# Output of a DFT surrogate for materials that may not exist (not calculations)

[ML-DFT (r2SCAN)] KScO2 (space group P1): α_V/3 at 300 K = 13 ppm/K
[ML-r²SCAN, quasi-harmonic to first order] Li3Mg3Zn3P3Se2S (space group P-42m): r²SCAN orientation-averaged coefficient of linear thermal expansion at 300 K = 13 ppm/K
[ML-r²SCAN, quasi-harmonic to first order] Y3Ta6V3Sb2 (space group Imm2): r²SCAN orientation-averaged coefficient of linear thermal expansion at 300 K = 8 ppm/K
[ML-r²SCAN, quasi-harmonic to first order] LiYBi (space group P21/m): r²SCAN orientation-averaged coefficient of linear thermal expansion at 300 K = 17 ppm/K
[ML-DFT (r2SCAN)] GaSi2 (space group Ia-3d): α_V/3 at 300 K = 10 ppm/K
[ML-DFT (r2SCAN)] Cr3Se8 (space group R-3): α_V/3 at 300 K = 11 ppm/K
[ML-r²SCAN+rVV10] CoSbP (space group P21/c): α_V/3 at 300 K = 8 ppm/K
[ML-r²SCAN, quasi-harmonic to first order] In4SbP3 (space group P-43m): r²SCAN orientation-averaged coefficient of linear thermal expansion at 300 K = 5 ppm/K
[ML-r²SCAN+rVV10, quasi-harmonic to first order] Sc6As3TeS2 (space group C2/m): r²SCAN orientation-averaged coefficient of linear thermal expansion at 300 K = 11 ppm/K
[ML-r²SCAN, quasi-harmonic to first order] Ba7Ca5 (space group Im-3): r²SCAN orientation-averaged coefficient of linear thermal expansion at 300 K = 20 ppm/K
[ML-r²SCAN, quasi-harmonic to first order] ScGa7P8 (space group F-43m): r²SCAN orientation-averaged coefficient of linear thermal expansion at 300 K = 5 ppm/K
[ML-r²SCAN, quasi-harmonic to first order] C15H17CuN5O (space group P21): r²SCAN orientation-averaged coefficient of linear thermal expansion at 300 K = 21 ppm/K
[ML-DFT (r2SCAN)] RbTl3H4WSe3O16 (space group R3m): α_V/3 at 300 K = 22 ppm/K
[ML-r²SCAN, quasi-harmonic to first order] B18O21P4 (space group R32): r²SCAN orientation-averaged coefficient of linear thermal expansion at 300 K = 4 ppm/K
[ML-r²SCAN, quasi-harmonic to first order] Cs2NaAlF6 (space group Fm-3m): r²SCAN orientation-averaged coefficient of linear thermal expansion at 300 K = 27 ppm/K
[ML-DFT (r2SCAN)] AgGaS2 (space group I-42d): α_V/3 at 300 K = 7 ppm/K